crystal, space group, system, functional, remark, (+/0) thermodynamic transition level above the valence band edge [eV]
orthorhombic potassium magnesium hydride (K4Mg3H10), #64, Mg self-interstitial (Mg_i), ML-DD-RSH-CAM, further charges may be stable, 4.22
PbTiO3, I4/m, Mn on Ti's site, ML-DFT-HSE06, further charges may be stable, 0.45